Estimates for ideal, clean interfaces

{"formula": "Pbam Ti9Se2(010) on P63/mmc Tc(0001)", "xc": "estimated r2SCAN+rVV10", "W_sep [J/m²]": 3.29}
{"formula": "Pm-3m HfIr3(111) on Fm-3m CoSi2(111)", "xc": "estimated r2SCAN+rVV10", "W_sep [J/m²]": 4.35}
{"formula": "P4/mmm MnIr(112)/P4/mmm TaRu(101) interface", "xc": "estimated r2SCAN+rVV10", "W_sep [J/m²]": 4.52}
{"formula": "Fm-3m Pd(111)/P63/mmc InGaO3(0001) interface", "xc": "estimated r2SCAN+rVV10", "remark": "this method failed a lab check: work of separation", "W_sep [J/m²]": 1.19}
{"formula": "Pm-3m NiAl(110)/P4mm BaTiO3(110) interface", "xc": "estimated r2SCAN+rVV10", "remark": "this method failed a lab check: work of separation", "W_sep [J/m²]": 1.34}
{"formula": "R-3m PtCoO2(0001)/Fm-3m DyH2(111) interface", "xc": "estimated r2SCAN+rVV10", "W_sep [J/m²]": 5.04}
{"formula": "Imma BaAg2(011) on Imma Zn2SnO4(001) [spinel (100)]", "xc": "estimated r2SCAN+rVV10", "remark": "this method failed a lab check: work of separation", "W_sep [J/m²]": 1.78}
{"formula": "P213 PdGa(110) on Fm-3m SrTe(100)", "xc": "estimated r2SCAN+rVV10", "remark": "this method failed a lab check: work of separation", "W_sep [J/m²]": 1.03}
{"formula": "P4/mmm FePd(101) on P6/mmm YSi2(11-20)", "xc": "estimated r2SCAN+rVV10", "W_sep [J/m²]": 2.7}
{"formula": "I4/mcm CoSn2(110)/Cmcm BaPd(010) interface", "xc": "estimated r2SCAN+rVV10", "W_sep [J/m²]": 1.56}
{"formula": "P-6m2 WC(10-10)/Fm-3m LaMg3(110) interface", "xc": "estimated r2SCAN+rVV10", "W_sep [J/m²]": 3.27}
{"formula": "Fm-3m PaAs(100)/Fm-3m Au(100) interface", "xc": "estimated r2SCAN+rVV10", "W_sep [J/m²]": 2.33}
{"formula": "I41md TaAs(001)/Pna21 MgSiN2(100) interface", "xc": "estimated r2SCAN+rVV10", "remark": "this method failed a lab check: work of separation", "W_sep [J/m²]": 2.48}
{"formula": "C2/c Nb2O5(100)/I4/mmm Ba2ZrO4(110) interface", "xc": "estimated r2SCAN+rVV10", "W_sep [J/m²]": 1.21}
{"formula": "Pna21 MgGeN2(010) on F-43m BeTe(110)", "xc": "estimated r2SCAN+rVV10", "W_sep [J/m²]": 0.99}
{"formula": "P63/mmc Zr3Al3C5(0001)/F-43m BAs(111)A interface", "xc": "estimated r2SCAN+rVV10", "remark": "this method failed a lab check: work of separation", "W_sep [J/m²]": 2.62}
{"formula": "Pm-3m SrTl(110) on Pca21 ZrO2(110)", "xc": "estimated r2SCAN+rVV10", "remark": "this method failed a lab check: work of separation", "W_sep [J/m²]": 1.35}
{"formula": "P-3m1 La2O2S(01-11)/Fm-3m Rb2O(110) interface", "xc": "estimated r2SCAN+rVV10", "W_sep [J/m²]": 0.7}
{"formula": "R-3c IrF3(10-11)/Fm-3m SrSe(100) interface", "xc": "estimated r2SCAN+rVV10", "W_sep [J/m²]": 1.52}
{"formula": "I41/amd YSi2(101) on I41md TaP(103)", "xc": "estimated r2SCAN+rVV10", "W_sep [J/m²]": 2.38}
{"formula": "Cmcm YGe(010)/R-3c Al2O3(01-12) interface", "xc": "estimated r2SCAN+rVV10", "remark": "this method failed a lab check: work of separation", "W_sep [J/m²]": 1.11}
{"formula": "P-31m Ta2N(11-2-1)/Fm-3m Pd(111) interface", "xc": "estimated r2SCAN+rVV10", "W_sep [J/m²]": 4.65}
{"formula": "Pm-3m Pd3Sn(110)/Pnma La2TiO5(100) interface", "xc": "estimated r2SCAN+rVV10", "remark": "this method failed a lab check: work of separation", "W_sep [J/m²]": 1.47}
{"formula": "Im-3m Na(100) on P4mm BaTiO3(100)", "xc": "estimated r2SCAN+rVV10", "remark": "this method failed a lab check: work of separation", "W_sep [J/m²]": 1.51}